Machine-learning estimates, not calculations

Crystal  Method  Remark  Result
NdCuS2(001)/cubic ZrO2(111)  ML-predicted r2SCAN+rVV10  -  work of separation (WoS) 0.84 J/m2
Pm-3m MgPd(100) on Fm-3m ZrN(100)  ML-predicted r2SCAN+rVV10  -  work of separation (WoS) 3.1 J/m2
YPd3(100)/KCl(100)  ML-predicted r2SCAN+rVV10  this method failed a lab check: work of separation  work of separation (WoS) 0.45 J/m2
HfSiS(001)/Bi2MgO6(100)  ML-predicted r2SCAN+rVV10  this method failed a lab check: work of separation  work of separation (WoS) 1.44 J/m2
CoAl(110) deposited on HfSi2(101)  ML-predicted r2SCAN+rVV10  this method has passed no lab check, and failed one on pairs that react  interfacial cleavage energy 3.18 J/m2
PrMg(111)/YPt3(111)  ML-predicted r2SCAN+rVV10  -  work of separation (WoS) 3.38 J/m2
Co2MnSi(110)/Si(110)  ML-predicted r2SCAN+rVV10  this method failed a lab check: work of separation  work of separation (WoS) 3.58 J/m2
Mo3Te4(10-11)/LuPd(100)  ML-predicted r2SCAN+rVV10  -  work of separation (WoS) 2.4 J/m2
Pnnm Pd2B(101) on P63/mmc Al5C3N(0001)  ML-predicted r2SCAN+rVV10  this method failed a lab check: work of separation  work of separation (WoS) 1.62 J/m2
PbS(100)/CuCrO2(01-12)  ML-predicted r2SCAN+rVV10  -  work of separation (WoS) 0.72 J/m2
P41212 Ti5Si4(001) on P63/mmc Ho(10-11)  ML-predicted r2SCAN+rVV10  -  work of separation (WoS) 3.04 J/m2
In(101)/TiTe2(0001)  ML-predicted r2SCAN+rVV10  -  work of separation (WoS) 0.55 J/m2
Fm-3m Al(110) on P63/mmc Cr2AlC(0001)  ML-predicted r2SCAN+rVV10  -  work of separation (WoS) 4.33 J/m2
CuAl2(101)/NiSb(10-10)  ML-predicted r2SCAN+rVV10  -  work of separation (WoS) 1.74 J/m2
Mo5Ge3(101)/ScPd3(111)  ML-predicted r2SCAN+rVV10  -  work of separation (WoS) 3.39 J/m2
P4/mcc NbTe4(110) on P63/mmc Sc2O2S(0001)  ML-predicted r2SCAN+rVV10  this method failed a lab check: work of separation  work of separation (WoS) 0.21 J/m2
ThRh3(111)/YCo5(0001)  ML-predicted r2SCAN+rVV10  -  work of separation (WoS) 3.94 J/m2
Pm-3m VIr3(100) on P-3m1 Ti2O(0001)  ML-predicted r2SCAN+rVV10  -  work of separation (WoS) 6.79 J/m2
Ca(111) on Si-ended W5Si3(110) (W5Si3 structure)  ML-predicted r2SCAN+rVV10  this method has passed no lab check, and failed one on pairs that react  interfacial cleavage energy 2.23 J/m2
Al(001) deposited on Ni2B(101)  ML-predicted r2SCAN+rVV10  this method has passed no lab check, and failed one on pairs that react  interfacial cleavage energy 4.04 J/m2
YbSi2(11-21)/NaHoS2(10-14)  ML-predicted r2SCAN+rVV10  this method failed a lab check: work of separation  work of separation (WoS) 0.86 J/m2
DyH2(111)/Na(110)  ML-predicted r2SCAN+rVV10  -  work of separation (WoS) 0.65 J/m2
Ti2GaN(0001)/Bi2GeTe4(0001)  ML-predicted r2SCAN+rVV10  this method failed a lab check: work of separation  work of separation (WoS) 2.14 J/m2
Mg2Si(111)/trigonal Pr2O3(01-11)  ML-predicted r2SCAN+rVV10  -  work of separation (WoS) 1.04 J/m2